A fitted model's guesses for real and hypothetical materials

When Ba3Ca5Mg22Ag5 [Imma] is calculated with ML-DFT-r2SCAN, the average sound velocity is 2.7 km/s.

We ran ML-DFT-r2SCAN on OsC3O3F2 [P31] and found that its average sound velocity is 1.4 km/s.

We ran ML-r2SCAN+rVV10 on Ag4Re2OCl10 [I4/mmm] and found that its average sound velocity is 1.6 km/s.

When Sr2ScFe3As4 [P-4m2] is calculated with ML-DFT-r2SCAN, the average sound velocity is 2.9 km/s.

When GeO2N [Pm] is calculated with ML-r2SCAN+rVV10, the average sound velocity is 2.4 km/s.

When Pb2Br2O [P-421m] is calculated with ML-r2SCAN+rVV10, the average sound velocity is 1.5 km/s.

We ran ML-r2SCAN+rVV10 on C4H14N2O7S2Zn [P-1] and found that its average sound velocity is 2.5 km/s.

We ran ML-DFT-r2SCAN on Ca2Ni4Ga3Ge [P-4m2] and found that its average sound velocity is 2.4 km/s.

When Co3NiCu8 [P-3m1] is calculated with ML-DFT-r2SCAN, the average sound velocity is 3.1 km/s.

We ran ML-DFT-r2SCAN on Sn4AuSe3 [P1] and found that its average sound velocity is 1.6 km/s.

We ran ML-r2SCAN+U on TiGa2As3P4O6 [P-1] and found that its average sound velocity is 2.5 km/s.

We ran ML-DFT-r2SCAN on Ca3Pt2Ge4 [P-3m1] and found that its average sound velocity is 2.5 km/s.

When CaMnCoO4 [Imma] is calculated with ML-r2SCAN+U, the average sound velocity is 3.2 km/s.

When Ba3Ag24Ge4P8 [I4/mmm] is calculated with ML-DFT-r2SCAN, the average sound velocity is 2.1 km/s.

We ran ML-r2SCAN+rVV10 on yttrium monobromide (YBr) [P63/mmc] and found that its average sound velocity is 2.7 km/s.

We ran ML-DFT-r2SCAN on F3PdPt4 [I4/mmm] and found that its average sound velocity is 1.6 km/s.

We ran ML-DFT-r2SCAN on ordered Mg0.6Hg0.1Zn0.3 [P63mc] and found that its average sound velocity is 2.6 km/s.

When CaHfRh [P4/nmm] is calculated with ML-DFT-r2SCAN, the average sound velocity is 1.8 km/s.

We ran ML-DFT-r2SCAN on CoIrZnGa [F-43m] and found that its average sound velocity is 2.8 km/s.

When SbFe2As2 [P-3m1] is calculated with ML-DFT-r2SCAN, the average sound velocity is 2.4 km/s.

We ran ML-DFT-r2SCAN on DyNiSi [Pnma] and found that its average sound velocity is 3.1 km/s.

When ScRuPtZn [Pm] is calculated with ML-DFT-r2SCAN, the average sound velocity is 2.7 km/s.

When Pr3InN [Pm-3m] is calculated with ML-r2SCAN+rVV10, the average sound velocity is 3.1 km/s.

We ran ML-DFT-r2SCAN on Ca3Sn7 [Cmmm] and found that its average sound velocity is 2.1 km/s.